Neural-network predictions for materials that may not exist (not first-principles results).

Within ML-r²SCAN, a pair of Te_Nb and Nb_Te antisite defects in NbTe₂ in No. 180 (charge: 0) is found to have a site-exchange energy for two neighboring atoms of 4.67 eV.
Within ML-r²SCAN, Nb and W on each other's sites in NbW5Co4 in P4/mmm (charge: 0) is found to have a site-exchange energy for two neighboring atoms of -0.30 eV.
Ni and Ga on each other's sites in NiGa2As2 in R-3m (charge: 0) was studied in ML-r²SCAN, where its site-exchange energy for two neighboring atoms equals 1.53 eV.
Within ML-r²SCAN, a pair of Pt_O and O_Pt antisite defects in FrTlPt₃Rh₃O₈ in No. 14 (charge: 0) is found to have a site-exchange energy for two neighboring atoms of 3.15 eV.